Estimates from a network trained on simulations for materials that may not exist (not first-principles results)

crystal; symmetry; theory; remark; result
diamond (111)/BeAu interface; -; ML-DFT-r2SCAN; -; interface energy 3.0 J m⁻²
V6B2Ir3W3; P4/mmm, #123; ML-DFT-r2SCAN; -; E_f -0.5 eV/atom
TmAl3Bi3OsO12; C2/c, #15; ML-r2SCAN, quasi-harmonic to first order; -; average linear CTE at 300 K (r2SCAN) 7 10⁻⁶/K
In0.125Ga0.875As0.5625P0.4375/ZnSe0.75S0.25 interface, pseudomorphic on GaAs(110); -; ML-HSE06 + SOC; this method failed a lab check; CBO (ZnS0.25Se0.75 − In0.125Ga0.875As0.5625P0.4375) 0.0 eV